Machine-learning estimates, not calculations

Formula	Space group	System	Theory	Remark	Result
monoclinic HfO2	P21/c	C on O's site next to Na on Hf's site	estimated HSE06	-	binding energy (positive if they attract) (C_O(+6) + Na_Hf(-3) → C_O–Na_Hf(+3)) 4.64 eV
4H-carborundum	-	complex of Sb on the C site and P on the Si site	ML-predicted HSE06	shallow levels aren't counted	transition level above valence band (+2/0) 2.64 eV
wurtzite gallium mononitride	-	complex of interstitial Cu and Fe on the Ga site	surrogate HSE06	shallow levels aren't counted	transition level above valence band (+2/+1) 0.73 eV
silicon(IV) oxide	P3221	Bi_i migration, α-quartz, +3 charge state	estimated r2SCAN	-	migration barrier 0.68 eV
monoclinic ZrO2	P21/c	N on O's site next to W on Zr's site	ML-predicted HSE06	-	binding energy (positive if they attract) (N_O(-1) + W_Zr(+1) → N_O–W_Zr(0)) 0.75 eV
elemental silicon-I	-	complex of S on a lattice site and La on a lattice site	estimated HSE06	shallow levels aren't counted	transition level above valence band (0/-1) 1.06 eV
rutile SnO2	P42/mnm	Fe on Sn's site next to interstitial F	ML-HSE06	-	binding energy (positive if they attract) (Fe_Sn(+1) + F_i(0) → Fe_Sn–F_i(+1)) 0.63 eV
boron nitride	F-43m	Pt_i migration, zinc-blende, neutral	ML-predicted HSE06	-	migration barrier 1.49 eV